{"compound": "Li2InGaS4", "space_group": "I-4", "system": "Li vacancy (V_Li) diffusion, ion charge: 1, path: the easiest", "method": "ML-HSE06 on a learned potential's paths", "migration barrier [eV]": 0.81}
{"compound": "SrAu2Cr2Si", "space_group": "Cmmm", "method": "ML-r2SCAN", "phonon-limited resistivity at 300 K [μΩ cm]": 55}
{"compound": "a-B73H27 (mass density 1.587 g cm⁻³)", "method": "ML-r²SCAN+rVV10", "remark": "a learned potential made the glass", "Young's modulus [GPa]": 108}
{"compound": "C15H10P4O2", "space_group": "P-1", "method": "ML-r²SCAN+rVV10", "hole mass [m_e]": 6.8}